Calculated results with some random noise added

Q: What does approximate HSE06 give for La substituting for Al next to a H interstitial in α-Al2O3?
A: The transition level for +2/+1 relative to the VBM is -0.11 eV.

Q: What does approximate HSE06 give for a complex of one Y atom in place of a host Hf atom and substitutional C on the O site at nearest-neighbour separation in polar orthorhombic HfO2?
A: The stabilization energy of the pair in C_O(0) + Y_Hf(-1) → C_O–Y_Hf(-1) is 0.29 eV.

Q: What does approximate HSE06 give for a nearest-neighbor pair of Ti substituting for Si and Sc at a Si site in 4H-SiC?
A: The binding energy (positive if they attract) (Fermi level at the valence band's top) is 0.15 eV.

Q: What does approximate HSE06 give for one O atom in place of a host N atom in the first coordination shell of one F atom in place of a host N atom in wurtzite GaN (P63mc)?
A: The defect-pair binding energy for F_N(+2) + O_N(+1) → F_N–O_N(+3) is -1.09 eV.